Within ML-r²SCAN, the (001) surface of CaZr6N3 (Pnma, #62) is found to have a surface energy per unit area of 1.32 J/m2.
The (1-20) surface of K2CaTeSe7 (P1, #1) was studied in ML-r2SCAN+rVV10, where its surface energy per unit area equals 0.31 J/m2.
Within ML-r²SCAN, the (100) surface of bismuth vanadate (BiVO4) (C2/m, #12) is found to have a surface energy per unit area of 0.38 J/m2.
The (110) surface of CaTa2Ni4 (P4/mmm) was studied in ML-r²SCAN, where its surface energy per unit area equals 1.53 J/m2.